# Output of a DFT surrogate for known or invented materials

1. HoPdMo intermetallic [#189], (112̄1) surface plane: ML-r2SCAN γ_surf 1.62 J m-2
2. AlGaO₃/InP: ML-r2SCAN with hybrid band edges (remark: a learned potential made the glass; this method failed a lab check) electron barrier from InP into AlGaO₃ 1.48 eV
3. amorphous Al52N27Hf21 oxide: ML-r2SCAN with HSE06's shift (remark: a learned potential made the glass; this method failed a lab check) estimated Tauc-plot optical bandgap 4.47 eV
4. largely disordered ReMg on HfO₂: ML-r2SCAN (remark: a learned potential made the glass; this method failed a lab check) effective work function of the metal on the dielectric 3.49 eV
5. Li₂NiO₂ (lithium nickel oxide) [#71], neutral missing oxygen atom (v_O), oxygen chemical potential at its upper limit: ML-r2SCAN ΔE_f 4.33 eV
6. SrZr₀.₅Hf₀.₅O₃/SrSnO₃ heterostructure, strained to La₀.₅Bi₀.₅In₀.₅Lu₀.₅O₃ (001): an ML model of a dielectric-dependent hybrid with spin–orbit coupling (remark: this method failed a lab check) hole barrier from SrZr₀.₅Hf₀.₅O₃ into SrSnO₃ 0.09 eV
7. SiO₂/HfO₂ (amorphous, oxide dipole layer with Sr/Te = 75/25): ML-r2SCAN (remark: a learned potential made the glass; this method failed a lab check; the HfO2 is largely crystalline) Vth change -1.024 V
8. Sn₂Bi₅As₃ (tin bismuth arsenide) [#1]: ML-LDA elastic shear modulus 18.1 GPa
9. AgBe₂InSe₄ (silver beryllium indium selenide) [#121], (110) surface plane: ML-r2SCAN γ_surf 0.40 J m-2
10. Er₃Hf₆Zn₅Hg₉As [#11]: ML-r2SCAN ρ(300 K) 73 micro-ohm cm
11. Ga₃S₇ glass: an ML model of a learned potential ρ_mass 2.84 g/cm^3
12. Si₂₃.₄B₁₈.₄O₂₆.₂N₃₂ glass: ML-r2SCAN with HSE06's shift (remark: a learned potential made the glass; this method failed a lab check) estimated Tauc-plot optical bandgap 4.87 eV